Q: What does ML-r2SCAN+rVV10 give for MnCr₂S₄ (Fd3̄m, cubic) (300 K)?
A: The κ_L (isotopically pure) is 19.5 W m-1 K-1.

Task: estimate the ML-r2SCAN+rVV10 result for GaAl4Sb5 (Imm2).
Answer: isotope-pure κ_ph at room temperature, averaged over directions (BTE, r2SCAN) 39 W m-1 K-1

Q: What does ML-r2SCAN+rVV10 give for Zn₂TeSe (Cm, monoclinic) (300 K)?
A: The κ_L (isotopically pure) is 11.6 W m-1 K-1.

Q: What does ML-r2SCAN+rVV10 give for SrTb₂Ag₂Ge₃Te₄Se₆ (I4̄, tetragonal)?
A: The isotope-pure κ_ph at room temperature, averaged over directions (BTE, r2SCAN) is 0.33 W m-1 K-1.

Task: estimate the ML-r²SCAN result for RbB₃O₅ (C2/c, monoclinic) (300 K).
Answer: κ_L (isotopically pure) 3.3 W m-1 K-1

Q: What does ML-r²SCAN give for KSbTe₂ (P4₃2₁2, tetragonal) (300 K)?
A: The κ_L (isotopically pure) is 0.51 W m-1 K-1.

Task: estimate the ML-r²SCAN result for CuAl2S3I (P3).
Answer: isotope-pure κ_ph at room temperature, averaged over directions (BTE, r2SCAN) 3.11 W m-1 K-1

Q: What does ML-r²SCAN give for RaTa₂O₆ (Cmcm, orthorhombic)?
A: The isotope-pure κ_ph at room temperature, averaged over directions (BTE, r2SCAN) is 3.4 W m-1 K-1.

Task: estimate the ML-r2SCAN+rVV10 result for Tl₂BeGeTe₄ (I4̄2m, tetragonal).
Answer: isotope-pure κ_ph at room temperature, averaged over directions (BTE, r2SCAN) 0.52 W m-1 K-1

Q: What does ML-r2SCAN+U give for La₄Co₃RuO₁₂ (P1̄, triclinic) (300 K)?
A: The κ_L (isotopically pure) is 3.8 W m-1 K-1.

Q: What does ML-r2SCAN+rVV10 give for AuCuY2Te4 (I-42m) (at 300 K)?
A: The κ_L (isotopically pure) is 0.61 W m-1 K-1.

Task: estimate the ML-r²SCAN result for CsNa₃Ca₂Si₂S₈ (P2, monoclinic) (temperature: 300).
Answer: isotope-pure κ_ph at room temperature, averaged over directions (BTE, r2SCAN) 0.68 W m-1 K-1